formula	symmetry	functional	remark	result
Ru₂PoO₆	Pnma	ML-HSE06 hybrid DFT	-	static ε_r 45
KNaBeO₂	P4/mmm	ML-r2SCAN and HSE06	-	static ε_r 7
(100)-oriented Mg₃Zn₁₁Si₅Sn₃N₂₀ surface	C2	ML-r2SCAN meta-GGA	-	ionization potential (IP) 5.0 eV
amorphous Si₀.₇₅Sc₀.₂₅O₁.₆₃₃N₀.₁₆₁	-	ML-r2SCAN meta-GGA	a learned potential made the glass	formation energy per atom (ΔE_f) -2.9 eV per atom
amorphous Si₂₄Ge₉S₆₇	-	ML-r2SCAN+D3	a learned potential made the glass	formation energy per atom (ΔE_f) -0.5 eV per atom
Pd₃P₂S₈(0001) with a VB₂(101̄2) overlayer	-	ML-r2SCAN+rVV10	this method failed a lab check	work of separation W_sep 2.0 J/m2
C4H14Cl2N2O	C2/c	ML-r2SCAN+rVV10	-	effective mass of a hole (m*_h) 9 m_e
Pmn21 Cu2HgSiS4(110) on Fm-3m YPo(100)	-	ML-r2SCAN+rVV10	this method failed a lab check	work of separation W_sep 1.0 J/m2